Machine-learning estimates, not calculations

BN (F-43m), interstitial Fe next to interstitial H | ML-estimated HSE06 | binding energy of the complex (neutral pair from neutral constituents, isolated defects minus complex) 2.6 eV
4H-silicon carbide (No. 186), Mg-N pair (Mg(Si)–N(i)) | ML-estimated HSE06 (remark: shallow levels aren't counted) | (0/−) thermodynamic transition level below the conduction band edge 1.87 eV
baddeleyite (zirconium dioxide), As-Cl pair (As(Zr)–Cl(O)) | ML-HSE06 | binding energy of the complex (Fermi level in the middle of the gap, isolated defects minus complex) 0.84 eV
monoclinic hafnia, vacancy-Li pair (V(O)–Li(i)) | estimated HSE06 (remark: shallow levels aren't counted) | (0/−) thermodynamic transition level above the valence band edge 5.16 eV
diamond cubic silicon (No. 227), substitutional C impurity next to vanadium at an interstitial site | estimated HSE06 | binding energy of the complex ((C(Si)-vanadium(i))^0 from C(Si)^0 + vanadium(i)^0, isolated defects minus complex) 0.26 eV
corundum (aluminum oxide), Hf-Y pair (Hf(Al)–Y(Al)) | ML-estimated HSE06 | binding energy of the complex ((Hf(Al)-Y(Al))^- from Hf(Al)^- + Y(Al)^0, isolated defects minus complex) 0.87 eV
wurtzite GaN (P63mc), Na on Ga's site next to Sn on Ga's site | ML-predicted HSE06 (remark: shallow levels aren't counted) | (0/−) thermodynamic transition level below the conduction band edge 2.44 eV
α-quartz SiO2 (P3221), F on O's site next to interstitial Li | ML-HSE06 (remark: shallow levels aren't counted) | (0/2−) thermodynamic transition level above the valence band edge 7.66 eV
ordered Hf0.5Zr0.5O2 (No. 7), S-Ta pair (S(O)–Ta(Hf)), alloy with ordered site occupancy | ML-estimated HSE06 | binding energy of the complex (neutral pair from neutral constituents, isolated defects minus complex) 0.42 eV
hafnon (hafnium orthosilicate), Ta-Ti pair (Ta(Si)–Ti(Hf)) | estimated HSE06 | binding energy of the complex ((Ta(Si)-Ti(Hf))^- from Ta(Si)^0 + Ti(Hf)^-, isolated defects minus complex) 0.73 eV
2H-MoS2 (P63/mmc), Be on Mo's site next to Na on Mo's site | estimated HSE06 (remark: shallow levels aren't counted) | (2−/3−) thermodynamic transition level above the valence band edge 1.16 eV
calcium fluoride (CaF2) (No. 225), migration of the Zr(Ca)–V(Ca) pair, fluorite-type, charge state -2 | surrogate r²SCAN | migration barrier 2.59 eV
wurtzite AlN (P63mc), Mo on Al's site next to O on N's site | ML-predicted HSE06 (remark: shallow levels aren't counted) | (−/2−) thermodynamic transition level above the valence band edge 5.15 eV
zinc-blende GaAs (F-43m), Ag on Ga's site next to In on Ga's site | estimated HSE06 (remark: shallow levels aren't counted) | (0/−) thermodynamic transition level above the valence band edge 0.22 eV
tungstenite (tungsten disulphide) (No. 194), Cl-In pair (Cl(S)–In(W)) | ML-predicted HSE06 (remark: shallow levels aren't counted) | (0/−) thermodynamic transition level above the valence band edge 0.03 eV
lithium tantalate (LiTaO3) (No. 161), migration of the Al interstitial, rhombohedral, charge state +1 | ML-estimated r²SCAN | migration barrier 1.45 eV